Machine-learning estimates, not calculations

We ran surrogate r2SCAN+rVV10 on Pm-3m RuAl(110) on R3m KNO3(11-20) (remark: this method failed a lab check: work of separation) and found that its work of interfacial separation is 0.89 J m⁻².
We ran surrogate r2SCAN+rVV10 on I4/mmm In(110) on F-43m TiPtGe(100) (remark: this method failed a lab check: work of separation) and found that its work of interfacial separation is 1.97 J m⁻².
When Pm-3m HoHg(110) on C2/m BaBiO3(010) is calculated with surrogate r2SCAN+rVV10 (remark: this method failed a lab check: work of separation), the work of interfacial separation is 3.83 J m⁻².
When tungsten(100) (Im-3m) grown on SrHg(100) (Pm-3m) is calculated with surrogate r2SCAN+rVV10, the work of interfacial separation is 2.35 J m⁻².